Q: What does ML-r2SCAN meta-GGA give for monoclinic Ti3CS3 in P2_1/m?
A: The interband ε2 at 5 eV is 8.8.

Q: What does ML-r2SCAN meta-GGA give for orthorhombic AgRh3In2 in Cmmm?
A: The interband ε2 at 5 eV is 6.31.

Task: estimate the ML-r2SCAN meta-GGA result for rhombohedral Sr2Ni3Rh in R-3m.
Answer: interband ε2 at 5 eV 5.57

Q: What does ML-r2SCAN meta-GGA give for Ca2MgIr3Ge4 in P-4m2?
A: The interband ε2 at 5 eV is 6.46.

Q: What does ML-r2SCAN meta-GGA give for cubic ZrNp3Zn2Ir6Au4 in Fm-3m?
A: The interband ε2 at 5 eV is 9.8.

Q: What does ML-r2SCAN meta-GGA give for tetragonal ScPd5Zn in P4/mmm?
A: The interband ε2 at 5 eV is 6.63.

Q: What does ML-r2SCAN meta-GGA give for tetragonal MnPd9Pt2 in P4/mmm?
A: The interband ε2 at 5 eV is 5.17.

Task: estimate the ML-r2SCAN meta-GGA result for rhombohedral YZr4S8 in R-3m.
Answer: interband ε2 at 5 eV 5.74

Q: What does ML-r2SCAN meta-GGA give for cubic Sc4CoZn in F-43m?
A: The interband ε2 at 5 eV is 5.82.

Task: estimate the ML-r²SCAN+rVV10 result for tetragonal Li5Te3 in I4/mcm.
Answer: interband ε2 at 5 eV 7.33

Q: What does ML-r2SCAN meta-GGA give for tetragonal La7InCo4Au12 in P4mm?
A: The interband ε2 at 5 eV is 7.32.

Task: estimate the ML-r2SCAN meta-GGA result for tetragonal EuSi2Hg2 in I4/mmm.
Answer: interband ε2 at 5 eV 6.87

Q: What does ML-r2SCAN meta-GGA give for orthorhombic YIrAl in Cmcm?
A: The interband ε2 at 5 eV is 7.81.

Task: estimate the ML-r2SCAN meta-GGA result for LaIrAl11 in C2/m.
Answer: interband ε2 at 5 eV 6.21

Q: What does ML-r2SCAN meta-GGA give for rhombohedral Al2Cu3Zn3 in R3m?
A: The interband ε2 at 5 eV is 4.64.

Task: estimate the ML-r2SCAN meta-GGA result for monoclinic Ba5Sr8Y4Pt10 in P2/c.
Answer: interband ε2 at 5 eV 5.32

Q: What does ML-r2SCAN meta-GGA give for Sc6MnS5 in P21/c?
A: The interband ε2 at 5 eV is 5.86.

Task: estimate the ML-r2SCAN meta-GGA result for SmTa4InB11Ir6 in C2/c.
Answer: interband ε2 at 5 eV 11.0

Task: estimate the ML-r2SCAN meta-GGA result for MgNb5 in C2/m.
Answer: interband ε2 at 5 eV 13.2

Task: estimate the ML-r2SCAN meta-GGA result for MgSc2Zr3N6 in C2/m.
Answer: interband ε2 at 5 eV 5.03

Q: What does ML-r2SCAN meta-GGA give for monoclinic Sr2ZnGa2 in C2/m?
A: The interband ε2 at 5 eV is 4.66.

Task: estimate the ML-r2SCAN meta-GGA result for La2MnGa3 in R-3m.
Answer: interband ε2 at 5 eV 8.36

Task: estimate the ML-r2SCAN meta-GGA result for tetragonal BaCu2Si2 in I4/mmm.
Answer: interband ε2 at 5 eV 7.50

Task: estimate the ML-r2SCAN meta-GGA result for tetragonal Ba2Zn3AlSn4 in P-4m2.
Answer: interband ε2 at 5 eV 5.27

Q: What does ML-r2SCAN meta-GGA give for orthorhombic Nb3Ga4Cu4Rh4 in Pmma?
A: The interband ε2 at 5 eV is 10.0.

Task: estimate the ML-r2SCAN meta-GGA result for cubic La2Bi2O7 in Fd-3m.
Answer: interband ε2 at 5 eV 3.18

Task: estimate the ML-r2SCAN meta-GGA result for orthorhombic Y2ZnPd3 in Pmm2.
Answer: interband ε2 at 5 eV 5.65

Task: estimate the ML-r2SCAN meta-GGA result for orthorhombic Y2PdPtIn4 in Amm2.
Answer: interband ε2 at 5 eV 7.60

Q: What does ML-r2SCAN meta-GGA give for tetragonal MnRh5Zn4 in P4/mmm?
A: The interband ε2 at 5 eV is 5.92.

Task: estimate the ML-r2SCAN meta-GGA result for rhombohedral Y4Fe19Sn in R-3.
Answer: interband ε2 at 5 eV 6.61

Q: What does ML-r2SCAN meta-GGA give for Zr9TiGa2 in P4/mmm?
A: The interband ε2 at 5 eV is 7.67.

Q: What does ML-r2SCAN meta-GGA give for orthorhombic Sr4CoInSe in Cmcm?
A: The interband ε2 at 5 eV is 3.75.